* melt-quenched amorphous B2O3-P2O5-Al2O3 (22 mol% P2O5 and 9 mol% Al2O3, balance B2O3): ML-r2SCAN+rVV10 (remark: a learned potential made the glass) E-modulus 39.8 GPa
* amorphous W45Ti45Mg10 oxide: ML-r2SCAN+rVV10 (remark: a learned potential made the glass) E-modulus 62 GPa
* melt-quenched amorphous C57Ta26Si17 (2.609 g/cm3): ML-r2SCAN+rVV10 (remark: a learned potential made the glass) E-modulus 245 GPa
* amorphous As28Ge11Te53S8: ML-r2SCAN+rVV10 (remark: a learned potential made the glass) E-modulus 19.6 GPa
* melt-quenched amorphous Se45Ge34Te21: ML-r2SCAN+rVV10 (remark: a learned potential made the glass) E-modulus 18.9 GPa
* melt-quenched amorphous La0.71Hf0.14Zr0.12Si0.03O1.28N0.24: ML-r2SCAN+rVV10 (remark: a learned potential made the glass) E-modulus 88 GPa
* amorphous Hf64Lu26B10 oxide: ML-r2SCAN+rVV10 (remark: a learned potential made the glass) E-modulus 134 GPa
* amorphous Hf62Al34Zr4 oxide: ML-r2SCAN+rVV10 (remark: a learned potential made the glass) E-modulus 154 GPa
* amorphous Zn34Zr31Ag21Si14 oxide: ML-r2SCAN+rVV10 (remark: a learned potential made the glass) E-modulus 93 GPa
* melt-quenched amorphous Al2O3/B2O3-doped SiO2 (4.9 mol% Al2O3 and 3.2 mol% B2O3): ML-r2SCAN+rVV10 (remark: a learned potential made the glass) E-modulus 67 GPa
* melt-quenched amorphous ZnO-HfO2-Al2O3 (18.3 mol% HfO2 and 7.5 mol% Al2O3, balance ZnO): ML-r2SCAN+rVV10 (remark: a learned potential made the glass) E-modulus 105 GPa
* amorphous Al76Cu16Si8 oxide: ML-r2SCAN+rVV10 (remark: a learned potential made the glass) E-modulus 141 GPa
* amorphous Co oxide: ML-r2SCAN+rVV10 (remark: a learned potential made the glass) E-modulus 110 GPa
* melt-quenched amorphous Te48As31Sb21: ML-r2SCAN+rVV10 (remark: a learned potential made the glass) E-modulus 21.3 GPa
* melt-quenched amorphous Te0.49Al0.31La0.2O0.7N0.7: ML-r2SCAN+rVV10 (remark: a learned potential made the glass) E-modulus 68 GPa
* melt-quenched amorphous Al2O3-GeO2-CaO (33.5 mol% CaO and 29 mol% Al2O3, balance GeO2): ML-r2SCAN+rVV10 (remark: a learned potential made the glass) E-modulus 91 GPa